Output of a DFT surrogate:

Calculations on a neutral Cu monovacancy in CuSb₃In₄ (Pmc2₁) (Cu-rich) with ML-r2SCAN meta-GGA yield an energy of formation of 0.2 eV.